Values estimated by a neural network for known or invented materials (not calculations)

[an ML model of a dielectric-dependent hybrid + SOC] β-Ga2O3/β-AlGaO3 on β-Al1.25Ga0.75O3(010) (remark: this method failed a lab check): valence-band offset (first layer minus the second layer) = 0.0 eV
[an ML model of a dielectric-dependent hybrid + SOC] β-Al0.25In0.5Ga1.25O3/β-Al1.25In0.25Ga0.5O3, pseudomorphic on β-AlGaO3(−201) (remark: this method failed a lab check): valence-band offset (first layer minus the second layer) = 0.5 eV
[an ML model of a dielectric-dependent hybrid + SOC] KNbO3/KSbO3 on NaTaO3(001) (remark: this method failed a lab check): valence-band offset (first layer minus the second layer) = 0.4 eV
[an ML model of a dielectric-dependent hybrid + SOC] β-Al0.75In0.5Ga0.75O3/β-Ga2O3, pseudomorphic on β-Al0.75Ga1.25O3(010) (remark: this method failed a lab check): valence-band offset (first layer minus the second layer) = 0.1 eV
[an ML model of a dielectric-dependent hybrid + SOC] Sr0.5Pb0.5SnO3/SrSnO3, pseudomorphic on Ba0.5Ca0.5TiO3(001) (remark: this method failed a lab check): valence-band offset (first layer minus the second layer) = 1.3 eV
[an ML model of a dielectric-dependent hybrid + SOC] Ba0.5Ca0.5Zr0.25Sn0.75O3/PbZr0.25Ti0.75O3, pseudomorphic on BiScO3(001) (remark: this method failed a lab check): valence-band offset (first layer minus the second layer) = -1.7 eV
[an ML model of a dielectric-dependent hybrid + SOC] La0.5Bi0.5Al0.5Sc0.5O3/K0.5Ag0.5NbO3, pseudomorphic on KNbO3(001) (remark: this method failed a lab check): valence-band offset (first layer minus the second layer) = 0.3 eV
[an ML model of a dielectric-dependent hybrid + SOC] β-Al1.25In0.5Ga0.25O3/β-Al0.75In0.25GaO3, pseudomorphic on β-Al0.25Ga1.75O3(−201) (remark: this method failed a lab check): valence-band offset (first layer minus the second layer) = 0.1 eV
[an ML model of a dielectric-dependent hybrid + SOC] YInO3/BaSnO3, pseudomorphic on CaZr0.5Sn0.5O3(001) (remark: this method failed a lab check): valence-band offset (first layer minus the second layer) = 0.8 eV
[an ML model of a dielectric-dependent hybrid + SOC] CaSnO3/K0.5Na0.5TaO3, pseudomorphic on AgNbO3(001) (remark: this method failed a lab check): valence-band offset (first layer minus the second layer) = -0.5 eV
[an ML model of a dielectric-dependent hybrid + SOC] β-In0.25Ga1.75O3/β-Al1.25Ga0.75O3 on β-Al0.5Ga1.5O3(−201) (remark: this method failed a lab check): valence-band offset (first layer minus the second layer) = 0.5 eV
[an ML model of a dielectric-dependent hybrid + SOC] Ba0.5Sr0.5TiO3/La0.5Y0.5Al0.25Sc0.75O3 on BaTiO3(001) (remark: this method failed a lab check): valence-band offset (first layer minus the second layer) = 0.3 eV
[an ML model of a dielectric-dependent hybrid + SOC] SrSnO3/KTa0.75Nb0.25O3, pseudomorphic on Ca0.5Pb0.5TiO3(001) (remark: this method failed a lab check): valence-band offset (first layer minus the second layer) = -0.4 eV
[an ML model of a dielectric-dependent hybrid + SOC] K0.5Na0.5Ta0.25Nb0.75O3/KTa0.5Nb0.5O3, pseudomorphic on SrHfO3(001) (remark: this method failed a lab check): valence-band offset (first layer minus the second layer) = 0.1 eV
[an ML model of a dielectric-dependent hybrid + SOC] PbZrO3/SrHfO3 on SrZrO3(001) (remark: this method failed a lab check): valence-band offset (first layer minus the second layer) = 1.3 eV
[an ML model of a dielectric-dependent hybrid + SOC] PbTiO3/K0.5Na0.5TaO3, pseudomorphic on GdScO3(001) (remark: this method failed a lab check): valence-band offset (first layer minus the second layer) = 1.2 eV